Estimates for ideal, clean interfaces

Fm-3m Ni(111) on Fd-3m YRh2(111) by estimated r2SCAN+rVV10 => ideal work of separation (W_sep) 3.5 J m⁻²
palladium(110) [Fm-3m]/NaInSe2(10-14) [R-3m] junction by estimated r2SCAN+rVV10 (remark: this method failed a lab check: work of separation) => ideal work of separation (W_sep) 1.7 J m⁻²